## SnSc2O5 (space group C2/c, #15)
ML-r2SCAN+rVV10 results
hole mass: 2.84 m0

## ordered Ca0.5Ba0.5O2 (space group Cm, #8)
ML-r2SCAN results
hole mass: 2.74 m0

## LiMg4Ag7Br16 (space group P-1)
ML-r2SCAN+rVV10 results
hole mass: 2.33 m0

## Ti2NiRuSb2 (space group I-42d)
ML-r2SCAN results
hole mass: 1.06 m0